Estimates for ideal, clean interfaces

Calculations on Pbam Y4C5(010) on Fm-3m Cu(100) with ML-predicted r²SCAN+rVV10 yield an interfacial work of separation of 2.6 J m⁻².
Calculations on Pnma Pt2Ge3(100) on C2/c ZnSiO3(110) with ML-predicted r²SCAN+rVV10 (remark: this method failed a lab check: work of separation) yield an interfacial work of separation of 1.2 J m⁻².
With ML-predicted r²SCAN+rVV10, we obtain for a cubic LaH2 (110)/rhombohedral CuInO2 (11-20) junction (remark: this method failed a lab check: work of separation) an interfacial work of separation of 2.5 J m⁻².
With ML-predicted r²SCAN+rVV10, we obtain for a sulvanite-type Cu3TaTe4 (110)/cubic BaSnO3 (110) junction an interfacial work of separation of 0.9 J m⁻².
Calculations on a cubic SrMnO3 (100)/hexagonal ZnS (10-10) junction with ML-predicted r²SCAN+rVV10 yield an interfacial work of separation of 1.1 J m⁻².
Calculations on I4/mmm Ba2ZnN2(001) on P4/nmm LaSF(001) with ML-predicted r²SCAN+rVV10 yield an interfacial work of separation of 0.8 J m⁻².
Calculations on a L12 ScRh3 (110)/cubic CaF2 (111) junction with ML-predicted r²SCAN+rVV10 (remark: this method failed a lab check: work of separation) yield an interfacial work of separation of 0.7 J m⁻².
Calculations on a hexagonal TiSe (10-10)/B20 PdGa (100) junction with ML-predicted r²SCAN+rVV10 yield an interfacial work of separation of 1.2 J m⁻².
With ML-predicted r²SCAN+rVV10, we obtain for R-3m NaInS2(10-11) on R-3c ZnCO3(10-14) an interfacial work of separation of 0.4 J m⁻².
With ML-predicted r²SCAN+rVV10, we obtain for a cubic Ir (111)/CsCl-type LiTl (110) junction an interfacial work of separation of 3.1 J m⁻².
Calculations on a trigonal PtSe2 (0001)/cubic TiW (111) [bcc (111)] junction with ML-predicted r²SCAN+rVV10 yield an interfacial work of separation of 3.5 J m⁻².
With ML-predicted r²SCAN+rVV10, we obtain for Pnnm In4Se3(100) on Amm2 BaTiO3(100) an interfacial work of separation of 0.7 J m⁻².